Machine-learning estimates, not calculations

When C on O's site next to Sr on Si's site in α-quartz SiO2 is calculated with estimated HSE06, the charge-conserving binding energy for C_O(-2) + Sr_Si(-2) → C_O–Sr_Si(-4) is -2.41 eV.
We ran estimated r2SCAN on the +2 state of the interstitial Ge atom in LaAlO3 (rhombohedral) and found that its hopping barrier for long-range diffusion is 1.59 eV.
When Sc occupying one Al site adjacent to interstitial Al in α-Al2O3 is calculated with estimated HSE06, the binding energy (attraction positive) for Sc_Al(0) + Al_i(+2) → Sc_Al–Al_i(+2) is 0.91 eV.
When Hf on the O sublattice and an interstitial O atom side by side in monoclinic HfO2 is calculated with ML-estimated HSE06, the pair binding energy at total charge +2 is 4.18 eV.
When a complex of O substituting for Si and an extra Be atom between lattice sites at nearest-neighbour separation in diamond cubic Si (Fd-3m) is calculated with ML-HSE06, the defect-pair binding energy for O_Si(+1) + Be_i(0) → O_Si–Be_i(+1) is 1.93 eV.
When Ni occupying one Ga site adjacent to a vacancy left by a missing N atom in wurtzite GaN (P63mc) is calculated with ML-HSE06, the binding energy at E_F = the valence band's top is 1.11 eV.
When a complex of In at a site normally held by La and Ga substituting for O at nearest-neighbour separation in hexagonal La2O3 is calculated with ML-estimated HSE06 (remark: shallow levels aren't counted), the CBM-referenced depth of ε(-1/-2) is 1.13 eV.
When Ta at a site normally held by Ga adjacent to a single K atom replacing Ga in zinc-blende GaAs is calculated with ML-estimated HSE06, the binding energy for K_Ga(-2) + Ta_Ga(+1) → K_Ga–Ta_Ga(-1) is 0.64 eV.
We ran ML-HSE06 on a single Y atom replacing B as a nearest neighbour of the Ge-on-B substitution in h-BN and found that its binding energy at E_F = mid-gap is 0.31 eV.
We ran surrogate HSE06 on vacancy-mediated strontium diffusion in Ga2O3 (C2/m) (β-phase, on Ga's site, paired with a vacancy of Ga, charge -4) and found that its migration barrier is 2.38 eV.
We ran ML-HSE06 on a complex of substitutional Ag on the In sublattice and Sr on the Ga site in crystalline InGaZnO4, with Ga and Zn ordered in rows and found that its binding energy (positive if they attract) (Fermi level at mid-gap) is -0.13 eV.
When substitutional Ta on the Ti site adjacent to a single F atom replacing O in rutile TiO2 is calculated with ML-estimated HSE06, the binding energy for all-neutral constituents is -0.04 eV.
When a complex of Ti on the Ce site and a vacant O site in ceria (CeO2) is calculated with ML-predicted HSE06, the binding energy for all-neutral constituents is 0.54 eV.
When In migration by the interstitial mechanism in ZnTe (F-43m) (zinc-blende, charge +1) is calculated with surrogate r2SCAN, the hopping barrier for long-range diffusion is 0.95 eV.
When an extra Ni atom between lattice sites and substitutional As on the In site on neighbouring sites in zinc-blende InP is calculated with estimated HSE06 (remark: shallow levels aren't counted), the E(+1/0) − E_VBM is 0.71 eV.
We ran estimated HSE06 on the C_i-Mn_i complex in zinc-blende ZnS and found that its binding energy (positive if they attract) (C_i(+1) + Mn_i(+1) → C_i–Mn_i(+2)) is 0.9 eV.
When a nearest-neighbor pair of hafnium in place of one tin atom and gallium at an oxygen site in alpha-SnO (P4/nmm) is calculated with surrogate HSE06, the binding energy of the neutral pair is 0.25 eV.
We ran ML-predicted r2SCAN on Nb_int^+1 in SiGe (F-43m) (ordered zinc-blende) and found that its kinetic barrier to long-range diffusion is 1.78 eV.
When P migration by the interstitial mechanism in SiC (F-43m) (3C, charge +5) is calculated with ML-predicted r2SCAN, the rate-limiting migration barrier is 3.66 eV.
We ran ML-predicted HSE06 on a complex of the Ge_Si substitutional defect and Lu on the Si sublattice at nearest-neighbour separation in beta-Si3N4 (P63/m) (remark: shallow levels aren't counted) and found that its CBM-referenced depth of ε(+1/0) is 5.58 eV.
When Zn on the Ga sublattice in the first coordination shell of Be substituting for In in In0.5Ga0.5As, with In and Ga in alternate (001) planes (the real alloy is mostly random) is calculated with ML-HSE06, the binding energy (attraction positive) for Be_In(-1) + Zn_Ga(-1) → Be_In–Zn_Ga(-2) is -0.27 eV.
When Mn atom at an interstitial site in the +2 charge state in rutile GeO2 is calculated with ML-estimated r2SCAN, the diffusion barrier is 0.59 eV.
When Co_i, q = +3 in ZrO2 (tetragonal) is calculated with surrogate HSE06, the migration barrier is 2.39 eV.
We ran estimated HSE06 hybrid DFT on interstitial O next to interstitial vanadium (V, which isn't a vacancy) in bixbyite In2O3 (Ia-3) and found that its pair binding energy for neutral defects (energy released on pairing) is 2.57 eV.
We ran ML-estimated HSE06 on a nearest-neighbor pair of a Zn_Mg substitution and Re in place of one Mg atom in rock-salt MgO (remark: shallow levels aren't counted) and found that its +3/+2 level, VBM-referenced is 2.12 eV.
We ran estimated HSE06 on Ge_i(+2) in ZnSe (zinc-blende) and found that its migration enthalpy is 0.87 eV.
We ran ML-estimated HSE06 on Ga on Sb's site next to Mg on Ga's site in zinc-blende GaSb and found that its defect-pair binding energy for Ga_Sb(0) + Mg_Ga(-1) → Ga_Sb–Mg_Ga(-1) is 0.39 eV.
We ran ML-estimated HSE06 on Ba at a site normally held by Hf directly beside the Ge_Zr substitutional defect in Hf0.5Zr0.5O2 in hafnia's polar orthorhombic form, with Hf and Zr in alternate (001) planes and found that its binding energy (positive if they attract) (Ba_Hf(+1) + Ge_Zr(0) → Ba_Hf–Ge_Zr(+1)) is 1.21 eV.
We ran estimated HSE06 on a complex of the Na_Ga substitutional defect and the N-on-P substitution at nearest-neighbour separation in zinc-blende GaP and found that its neutral-state association energy is 0.93 eV.
We ran surrogate HSE06 on a sodium interstitial beside interstitial hydrogen in wurtzite ZnO (P63mc) (remark: shallow levels aren't counted) and found that its transition level above valence band (+2/0) is 2.52 eV.
We ran ML-predicted HSE06 on Ca on Mo's site next to Hf on Mo's site in 2H-MoS2 (P63/mmc) and found that its binding energy (positive if they attract) (Ca_Mo(0) + Hf_Mo(0) → Ca_Mo–Hf_Mo(0)) is 0.86 eV.
We ran surrogate HSE06 on cadmium replacing a tin atom next to zinc replacing a tin atom in rutile SnO2 and found that its binding energy (attraction positive) for Cd_Sn(-1) + Zn_Sn(-1) → Cd_Sn–Zn_Sn(-2) is 0.65 eV.